Compound  Symmetry  Case  Method  Remark  (+/0) defect level above the top of the valence band [eV]
MgGa2O4  Imma  O vacancy  ML-DD-RSH-CAM  further charges may be stable  4.23
ordered Cd0.25Zn0.75S  P-4m2  sulfur antisite on the cadmium site (SCd)  ML-r²SCAN+rVV10 with HSE06 band edges  further charges may be stable  0.69
MgZn3Se4  P-43m  Tm on Zn's site  ML-DFT-HSE06  further charges may be stable; 4f levels left out  2.65
LaV2O6(IO3)  Pbcm  V on La's site  ML-DFT-HSE06  further charges may be stable  1.95
MgGeO3  Cmcm  Tb on Mg's site  ML-DD-RSH-CAM  further charges may be stable; 4f levels left out  6.18
cubic zirconium tungstate  P213  oxygen-site chlorine (ClO)  ML-DFT-HSE06  further charges may be stable  3.86
VAlSi14C16  P3m1  silicon antisite on the carbon site (Si(C))  ML-DFT-HSE06  further charges may be stable  0.37
MgBe4Se5  I-4m2  selenium antisite on the beryllium site (SeBe)  ML-r²SCAN with HSE06 band edges  further charges may be stable  0.75
CaTm2O4  Fd-3m  oxygen vacancy (VO)  ML-DD-RSH-CAM  further charges may be stable; 4f levels left out  5.20
AlGeAsO6  P42nm  germanium self-interstitial (Ge(i))  ML-r²SCAN with HSE06 band edges  further charges may be stable  3.58
YCuF4  P63cm  fluorine self-interstitial (F(i))  ML-r²SCAN with HSE06 band edges  further charges may be stable  0.68
Cu2WO4  P-1  interstitial hydrogen (H(i))  ML-DD-RSH-CAM  further charges may be stable  1.81
ordered Ga0.25Al0.75As  P-43m  aluminum-site silicon (SiAl)  ML-DD-RSH-CAM  further charges may be stable  2.08
Sr3V8Ge2O26  P321  interstitial H  ML-DD-RSH-CAM  further charges may be stable  1.85
CaBi2TiO6  R3  O vacancy  ML-r²SCAN with HSE06 band edges  further charges may be stable  2.87
MgTe  P63mc  F on Te's site  ML-DD-RSH-CAM  further charges may be stable  2.84
Ag2CdSiTeSe3  Cm  F on Se's site  ML-DD-RSH-CAM  further charges may be stable  1.49
caesium thiocyanate  Pnma  interstitial copper (Cu(i))  ML-DD-RSH-CAM  further charges may be stable  4.73
Cu2MgAcSeTe3  Cm  magnesium-site nickel (NiMg)  ML-DD-RSH-CAM  further charges may be stable  0.30
MgZnSe2  Cm  Al on Zn's site  ML-r²SCAN+rVV10 with HSE06 band edges  further charges may be stable  2.95
Cs2Se2O7  C2/c  Te on O's site  ML-r²SCAN with HSE06 band edges  further charges may be stable  2.34
SrSc2TiS6  P-31m  strontium vacancy (VSr)  ML-r²SCAN+rVV10 with HSE06 band edges  further charges may be stable  0.33
SrMg5As4  P-3m1  Sc on Mg's site  ML-DFT-HSE06  further charges may be stable  1.47
AgBe3GaS5  P1  Zn on Ag's site  ML-DFT-HSE06  further charges may be stable  3.31